Estimated by a model fitted to DFT

We ran ML-predicted HSE on an aluminum–copper defect pair (Al<sub>Hf</sub>–Cu<sub>i</sub>) in monoclinic HfO<sub>2</sub> (P2<sub>1</sub>/c) (remark: shallow levels aren't counted) and found that its E<sub>CBM</sub> - E(0/2−) is 0.54 eV.

We ran estimated HSE on a phosphorus–copper defect pair (P<sub>C</sub>–Cu<sub>i</sub>) in 4H-SiC and found that its complex binding energy (positive if bound) for P<sub>C</sub><sup>•</sup> + Cu<sub>i</sub>′ -> (P<sub>C</sub>-Cu<sub>i</sub>)<sup>×</sup> is 0.77 eV.

We ran ML-HSE on Mg on Ga's site next to Sc on Ga's site in β-Ga2O3 (C2/m) and found that its complex binding energy (positive if bound) for Mg<sub>Ga</sub><sup>•</sup> + Sc<sub>Ga</sub><sup>×</sup> -> (Mg<sub>Ga</sub>-Sc<sub>Ga</sub>)<sup>•</sup> is 0.11 eV.

When I migration by the vacancy mechanism in Al2O3 (C2/m) (θ-phase, on O's site, paired with a vacancy of O, charge +1) is calculated with ML-predicted HSE, the migration barrier is 4.36 eV.

When Be on Zr's site next to C on O's site in monoclinic ZrO2 (P21/c) is calculated with ML-predicted HSE, the complex binding energy (positive if bound) for Be<sub>Zr</sub>′′ + C<sub>O</sub><sup>••</sup> -> (Be<sub>Zr</sub>-C<sub>O</sub>)<sup>×</sup> is 3 eV.